Predictions of a model fitted to DFT for known or invented materials (not first-principles results):

WV₂Nb in P-1 by ML-DFT (r2SCAN) => shear modulus 53 GPa
a-As-Sc-Se-Ga (36 at.% Sc, 18 at.% Se and 5 at.% Ga, balance As) by an ML model of a learned potential => density 4.30 g/cm³
F-43m YNiSb(110) on Fm-3m BaS(100) by ML-r²SCAN+rVV10 (remark: this method failed a lab check) => work of separation 0.85 J/m²
SrPd3S4 in Pm-3n by ML-DFT (r2SCAN) => bulk modulus 102 GPa
Co₂Sc₄La₇P₈ in P4/mbm by ML-DFT (r2SCAN) => bulk modulus 81 GPa
TaRbSi₄H₄O₉ in P4/mbm by ML-DFT (r2SCAN) => hole mass 3.4 m_e
GaBa₂SbS₅ in Cmc2₁ by ML-r²SCAN+rVV10 => formation energy -1.48 eV per atom
Sr2Al2O5 in Ima2, Li on Sr's site, in the growth that favours it most by ML-r²SCAN with HSE06 band edges (remark: further charges may be stable) => formation energy with Fermi level in mid gap 0.44 eV